Estimates for ideal, clean interfaces

When Pmc21 InGaN2(010) [wurtzite (10-10)] on P63mc AlN(11-20) is calculated with estimated r2SCAN+rVV10, the work of separation W_sep is 2.1 J/m².

We ran estimated r2SCAN+rVV10 on IrP₃(100) grown on Si₃Ge(110) [diamond structure (100)] and found that its work of separation W_sep is 1.8 J/m².

When AlN(11-20) grown on CsS(101) is calculated with estimated r2SCAN+rVV10, the work of separation W_sep is 0.6 J/m².

We ran estimated r2SCAN+rVV10 on Pm-3m TbHg(110) on Pnma ThS2(100) (remark: this method failed a lab check: work of separation) and found that its work of separation W_sep is 1.6 J/m².

When La₂BiO₂(103) grown on TiSi₂(001) [Fddd] is calculated with estimated r2SCAN+rVV10, the work of separation W_sep is 1.6 J/m².

We ran estimated r2SCAN+rVV10 on P4/mbm Nb3Si2(110) on Fm-3m NaCl(110) (remark: this method failed a lab check: work of separation) and found that its work of separation W_sep is 0.7 J/m².

We ran estimated r2SCAN+rVV10 on Ti(10-11) grown on NbGa₃(101) and found that its work of separation W_sep is 3.8 J/m².

We ran estimated r2SCAN+rVV10 on Pm-3m ScPd3(111) on P63/mmc Nb2AlC(0001) and found that its work of separation W_sep is 4.4 J/m².

When TiGe₂(001) grown on Ti₆O(0001) is calculated with estimated r2SCAN+rVV10, the work of separation W_sep is 4.4 J/m².

When ZrSiO₄(100) grown on CdAs₂O₆(10-11) is calculated with estimated r2SCAN+rVV10, the work of separation W_sep is 0.8 J/m².

We ran estimated r2SCAN+rVV10 on Li₃P(0001) grown on Te(10-10) and found that its work of separation W_sep is 0.6 J/m².

We ran estimated r2SCAN+rVV10 on Ir₂Si(100) grown on ZrPtGe(100) and found that its work of separation W_sep is 5.9 J/m².

We ran estimated r2SCAN+rVV10 on RbHoO₂(0001) grown on MgCl₂(0001) and found that its work of separation W_sep is 0.2 J/m².

When YB₁₂(100) grown on SrO₂(001) is calculated with estimated r2SCAN+rVV10 (remark: this method failed a lab check: work of separation), the work of separation W_sep is 3.6 J/m².

When MnTe(0001) grown on SrCN₂(01-12) is calculated with estimated r2SCAN+rVV10, the work of separation W_sep is 0.3 J/m².

When TaAs(001) grown on TaRu(101) is calculated with estimated r2SCAN+rVV10, the work of separation W_sep is 4.8 J/m².